Machine-learning estimates, not calculations

ML-r2SCAN+rVV10 gives Fm-3m Ar(111) on P42/mnm FeGa3(001) an ideal work of separation (W_sep) of 0.2 J m⁻². ML-r2SCAN+rVV10 predicts that the K2PdCl6(111)/MgAl2Se4(0001) interface has an ideal work of separation (W_sep) of 0.25 J m⁻². ML-r2SCAN+rVV10 predicts that Im-3m W(111) on Pm-3m NdCd(110) has an ideal work of separation (W_sep) of 3.27 J m⁻². ML-r2SCAN+rVV10 gives Pm-3m Ti3AlN(111) on Fm-3m Ni(100) an ideal work of separation (W_sep) of 5.12 J m⁻². ML-r2SCAN+rVV10 gives the MgBr2(0001)/ScCl3(0001) interface an ideal work of separation (W_sep) of 0.21 J m⁻². ML-r2SCAN+rVV10 gives the MoSi2(101)/Na(100) interface an ideal work of separation (W_sep) of 1.52 J m⁻². ML-r2SCAN+rVV10 gives the IrO2(110)/Bi2Ru2O7(100) interface an ideal work of separation (W_sep) of 1.71 J m⁻². ML-r2SCAN+rVV10 predicts that the CoGe(100)/HoTl(100) interface has an ideal work of separation (W_sep) of 3.5 J m⁻². ML-r2SCAN+rVV10 gives the MgAu(110)/MgF2(110) interface (remark: this method failed a lab check: work of separation) an ideal work of separation (W_sep) of 0.62 J m⁻². ML-r2SCAN+rVV10 gives the PtIn2(111)/Zr2Ni(110) interface an ideal work of separation (W_sep) of 2.76 J m⁻². ML-r2SCAN+rVV10 predicts that the Ag2BaGeS4(100)/TlInSe2(100) interface has an ideal work of separation (W_sep) of 0.67 J m⁻². ML-r2SCAN+rVV10 predicts that the K(100)/ErSb(100) interface has an ideal work of separation (W_sep) of 0.58 J m⁻².